A fitted model's guesses:

Crystal; Space group; System; Theory; Remark; Result
In(101) on La2O3(0001) (A-type sesquioxide structure); -; -; ML-r2SCAN+rVV10 with HSE06 band edges; -; ΦBn 1.9 eV
(110)-oriented tetragonal Y-Os-Be compound Y4Os3Be surface; P4/mmm; -; ML-r2SCAN; -; workfunction 3.5 eV
two-layer HfTiTe4 slab; -; -; ML-r2SCAN+rVV10; this method failed a lab check; ideal work of separation 0.34 J/m^2
Tb2Sn2O7; Fd-3m; -; ML-r2SCAN; -; modulus of elasticity in shear 105 GPa
a-Ag0.5Ge0.43As0.07; -; -; ML-r2SCAN+rVV10; a learned potential made the glass; formation energy 0.3 eV per atom
Zr3Ni2Pb3; Cmcm; -; ML-r2SCAN; -; ωp 2.5 eV
1L-SnSe in contact with W (111); -; -; ML-r2SCAN+rVV10 with HSE06 band edges; this method failed a lab check; ΦBn 0.7 eV
YCl3; P63/m; -; ML-r2SCAN and HSE06; -; ε(0) 8
monolayer WSi2N4 on Sc(10-10); -; -; ML-r2SCAN+rVV10 with HSE06 band edges; this method failed a lab check; ΦBn 0.1 eV
a-SiO2/a-HfO2 interface with GaO_x interlayer (Ga dose 10.9×10¹⁴ cm⁻²); -; -; ML-r2SCAN; "a learned potential made the glass; this method failed a lab check; the HfO2 is largely crystalline"; change in threshold voltage 0.13 V
GdSi deposited on AlN (000-1); -; -; ML-r2SCAN; -; interface energy per unit area 1.8 J/m^2
Ga0.76Ca0.24 metallic glass; -; -; ML-r2SCAN; a learned potential made the glass; mass density 4.6 g/cm3
monoclinic PrDyH2O2; Pm; -; ML-r2SCAN; -; directionally averaged lattice thermal conductivity κl at 300 K for a monoisotopic composition (Peierls–Boltzmann equation, r2SCAN) 15 W/m·K
TiNi2Ga deposited on Si (001), with Ir segregation; -; -; ML-r2SCAN with HSE06 band edges; this method failed a lab check; ΦBn 0.5 eV
monoclinic Sn(TeO4)F2; P21/c; -; ML-r2SCAN+rVV10, averaged at 300 K; -; direction-averaged hole mass 5 m_e
orthorhombic CaYAuS3 (calcium yttrium gold sulfide); Cmcm; (011) face; ML-r2SCAN; -; surface energy per unit area 0.5 J/m^2
cubic K2Sr2(SeO3)3; I213; -; ML-r2SCAN; -; modulus of elasticity in shear 19 GPa
monoclinic Zn2SiSnGe9N16; Pc; -; ML-r2SCAN, averaged at 300 K, over all directions; -; direction-averaged hole mass 2.3 m_e
Cs4LuSbCl12; P4/mmm; -; ML-r2SCAN+rVV10; -; electron effective mass m* 1.2 m_e
a-Ge0.1Sb0.25Se0.65; -; -; ML-r2SCAN; a learned potential made the glass; ε(0) 18
Li3UF6; Cmcm; (111) surface, from the bulk band edges; ML-r2SCAN+U; -; VBM depth below vacuum 3.3 eV
Mg12Cu2In7; P-3; (0001) surface; an ML model of the study of adsorption in HSE06+D4 (starting from r2SCAN's structures); -; HSE06-D4 adsorption energy of OH -1.5 eV
a-Hf0.39La0.3Zr0.16Si0.15O1.85; -; -; ML-r2SCAN+rVV10; a learned potential made the glass; mass density 6.8 g/cm3
(011)-oriented triclinic Mg5I2O12 surface; P1; from the bulk band edges; ML-r2SCAN; -; VBM depth below vacuum 7.3 eV
Y (0001) bonded to KCl (001); -; -; ML-r2SCAN+rVV10 with HSE06 band edges; -; ΦBn 1.2 eV
monoclinic NiCoP2O7; C2; -; ML-HSE06; -; predicted bandgap energy 4.9 eV
Fe(110) on ZrO2(101) (tetragonal zirconia structure); -; -; ML-r2SCAN+rVV10 with HSE06 band edges; -; ΦBn 1.6 eV
a-SiMgOxNy (Si:Mg = 95:5, O:N = 45:55); -; -; ML-r2SCAN+rVV10; a learned potential made the glass; Young's modulus of elasticity 173 GPa
monoclinic K2La2HfS6 (potassium lanthanum hafnium sulfide); C2/m; -; ML-r2SCAN+rVV10; -; electron effective mass m* 0.9 m_e
largely disordered HfPb on HfSiO4, interfacial oxygen 2 nm⁻²; -; -; ML-r2SCAN; a learned potential made the glass; work per unit area to separate the interface without relaxation 1.9 J/m^2
Co (10-11) (P63/mmc)/AgInS2 (110) (I-42d); -; -; ML-r2SCAN+rVV10; this method failed a lab check; work of separation W_sep 2.0 J/m^2
tetragonal Hf; I4/mmm; single platinum impurity atom; ML-r2SCAN; -; solution energy referenced to the solute's elemental chemical potential -1.3 eV